Approximate values from a learned model (not first-principles results).

- Fe5GaAl2 [I4/mmm]: ML-r²SCAN real relative permittivity (n² − k²) at 633 nm -1.8
- Ga2PdNi [P4/mmm]: ML-r²SCAN real relative permittivity (n² − k²) at 633 nm 0.1
- H12MnV3 [P4/mmm]: ML-r²SCAN real relative permittivity (n² − k²) at 633 nm 2.5
- SnY6P2Se3 [C2/m]: ML-r²SCAN+rVV10 real relative permittivity (n² − k²) at 633 nm 4.3
- Ba6NaIn2Sb6 [C2/c]: ML-r²SCAN+rVV10 real relative permittivity (n² − k²) at 633 nm 12.2
- Ir6Co2Zn4Ti3Zr9 [P4/mmm]: ML-r²SCAN real relative permittivity (n² − k²) at 633 nm 5.4
- LaCuPd4Al2 [R-3m]: ML-r²SCAN real relative permittivity (n² − k²) at 633 nm -10.4
- Dy16Mo3W21 [P-42m]: ML-r²SCAN real relative permittivity (n² − k²) at 633 nm 2.7
- YPd8Cu2 [C2/m]: ML-r²SCAN real relative permittivity (n² − k²) at 633 nm -6.4
- Co4Sm8SiGe7 [C2]: ML-r²SCAN real relative permittivity (n² − k²) at 633 nm 4.7
- YLaPTe [R3m]: ML-r²SCAN+rVV10 real relative permittivity (n² − k²) at 633 nm 7.3
- Pd3Ni2Ti4 [C2/m]: ML-r²SCAN real relative permittivity (n² − k²) at 633 nm 4.9
- ZnPtNiSc [F-43m]: ML-r²SCAN real relative permittivity (n² − k²) at 633 nm -4.6
- RhIr6Ga8ScSr4 [P2/m]: ML-r²SCAN real relative permittivity (n² − k²) at 633 nm -3.8
- BiAgCa [P-62m]: ML-r²SCAN+rVV10 real relative permittivity (n² − k²) at 633 nm 19.7
- Pd9Ir3Se16S8 [C2/m]: ML-r²SCAN real relative permittivity (n² − k²) at 633 nm 8.5
- Cu4Mg2CaSr [I4mm]: ML-r²SCAN+rVV10 real relative permittivity (n² − k²) at 633 nm -13.4
- Ru2Ti3Ge [P4/mmm]: ML-r²SCAN real relative permittivity (n² − k²) at 633 nm 8.3
- NbTi2Sr3O9 [P-3m1]: ML-r²SCAN+U real relative permittivity (n² − k²) at 633 nm 2.3
- Sr3Au8Al3 [R-3]: ML-r²SCAN real relative permittivity (n² − k²) at 633 nm -10.0
- Zn2AgHf [Cmcm]: ML-r²SCAN real relative permittivity (n² − k²) at 633 nm -2.6
- Hf2IrZn [Amm2]: ML-r²SCAN real relative permittivity (n² − k²) at 633 nm -2.4
- K3Ce2Cu12Br2O17 [P2/c]: ML-r²SCAN real relative permittivity (n² − k²) at 633 nm 3.9
- FeV15 [Pm-3m]: ML-r²SCAN real relative permittivity (n² − k²) at 633 nm 1.0